Predictions of a model fitted to DFT (not first-principles results)

triclinic NbSiBIrW₃ (space group P1̄), neutral B vacancy defect, under boron-rich conditions / ML-r²SCAN / defect formation energy: 1.61 eV
orthorhombic CaPtSi (space group Pnma) / ML-r²SCAN / resistivity ρ at 300 K: 29.7 uOhm cm
amorphous W₈₆Sn₉Ga₅ alloy / ML-r2SCAN with HSE06's shift (remark: a learned potential made the glass; this method failed a lab check) / predicted Tauc gap energy E_T: 2.77 eV
LaCu₂(101̄1)/GaP(110) interface / ML-r2SCAN+rVV10 with HSE06 band edges (remark: this method failed a lab check) / Schottky barrier height for electrons: 1.26 eV
Zn4Te3Se (space group P-43m), interstitial Cl / an ML model of the study of a defect (r2SCAN+rVV10, against HSE06's band edges) (remark: further charges may be stable) / mid-gap defect formation energy in the most favourable chemical-potential limit: 2.26 eV
amorphous Sb15Ge8Te77 / ML-r²SCAN (remark: a learned potential made the glass) / static relative permittivity: 39.6
Co (space group Fm-3m), dilute La solute / ML-r²SCAN / enthalpy of solution from the pure element: 3.51 eV
HfSi in contact with α-Ga₂O₃(0001) / ML-r2SCAN with HSE06 band edges (remark: this method failed a lab check) / Schottky barrier height for electrons: 0.10 eV
monoclinic Gd₅TaC₆ (space group C2/m), neutral C vacancy defect, under carbon-rich conditions / ML-r²SCAN / defect formation energy: 0.30 eV
tetragonal Ga₂Sn₂Te(215) slab (space group I4₁/amd) / ML-r²SCAN / work function Φ: 4.48 eV
PbGa2Se3S (space group P2221), (001) surface / ML-r²SCAN / ionization potential: 5.77 eV
Ga₀.₃₇₅Al₀.₆₂₅As–Al₀.₇₅Ga₀.₂₅As₀.₅₆₂₅P₀.₄₃₇₅ heterointerface, strained to GaP (001) / ML-HSE06 with spin–orbit coupling (remark: this method failed a lab check) / conduction band offset of Al₀.₇₅Ga₀.₂₅As₀.₅₆₂₅P₀.₄₃₇₅ with respect to Al₀.₆₂₅Ga₀.₃₇₅As: -0.11 eV
tetragonal Mo₂MnGaN (space group P4/mmm) / ML-r²SCAN / mean linear CTE at 300 K: 8.1 10⁻⁶/K
triclinic Ca₄Ti₃GeO₁₂ (space group P1̄) / ML-r2SCAN+U (remark: without LO-TO splitting) / highest-frequency Γ mode without LO–TO splitting: 821 cm^-1
cubic Sr₃V₅O₁₂(110) slab (space group Ia3̄d) / ML-RPBE / DFT (RPBE) adsorption energy for Cl*: -2.18 eV
a-Ga₇₁Sb₂₁Se₈ / an ML model of a learned potential / density ρ: 5.07 g/cm3